# Estimates from a network trained on simulations

Q: What does ML-r2SCAN+rVV10 give for Cmcm BaPd(010) on P63/mmc MoSe2(0001) (remark: this method failed a lab check)?
A: The work of separation (WoS) is 0.70 J/m².

Q: What does ML-r2SCAN with HSE06 band edges give for a vacant Ca site in calcium neptunate (CaNpO4) (space group C2/m) (in the growth that favours it most) (remark: further charges may be stable)?
A: The defect formation energy E^f for a mid-gap Fermi level is 2.73 eV.

Task: estimate the ML-r2SCAN+rVV10 with HSE06 band edges result for W(110) on YOF(0001) (rhombohedral oxyfluoride structure).
Answer: barrier height ΦBn 2.77 eV

Q: What does ML-r2SCAN+rVV10 give for cubic sodium oxide (111) grown on orthorhombic aluminum titanate (011) (remark: this method failed a lab check)?
A: The work of separation (WoS) is 0.97 J/m².

Q: What does ML-HSE06 with spin–orbit coupling give for the junction between Si0.625Ge0.3125Sn0.0625 and Si1−xGex (x = 0.125) on Ge(001) (remark: this method failed a lab check)?
A: The band offset VBM(Si0.625Ge0.3125Sn0.0625) − VBM(Si0.875Ge0.125) is 0.12 eV.

Task: estimate the ML-r²SCAN result for a dilute Pt solute in lanthanum (La) (space group P6/mmm).
Answer: solution energy referenced to the solute's elemental chemical potential -1.76 eV

Q: What does ML-r²SCAN give for amorphous Ta55Al26Y19 oxide (remark: a learned potential made the glass)?
A: The DC dielectric constant is 15.8.

Q: What does ML-r2SCAN+rVV10 give for Zr2Zn7(01-18) surface (space group R-3m)?
A: The work function is 4.22 eV.

Q: What does ML-GGA-PBEsol give for Pd13Cu19 (space group Fm-3m)?
A: The estimated energy band gap is 0.00 eV.

Task: estimate the ML-r²SCAN result for LaPt2Au10(010) surface (space group Fmmm).
Answer: work function 4.96 eV

Q: What does ML-RPBE give for the (10-1) surface of MgAu8Zn2 (space group C2/m)?
A: The adsorption energy of CH3 calculated with the RPBE functional is 1.03 eV.

Q: What does ML-GGA-PBEsol give for LuCo3P2(021) surface (space group Pmmn)?
A: The surface energy σ is 2.07 J/m².